Machine-learning estimates, not calculations

Within ML-estimated r2SCAN+rVV10, NbIr (100) [P4/mmm]/TiSi (110) [Pnma] is found to have a work of interfacial separation of 4.54 J m-2.

YGe3 (010) [Cmcm]/Be (0001) [P63/mmc] was studied in ML-estimated r2SCAN+rVV10, where its work of interfacial separation equals 2.54 J m-2.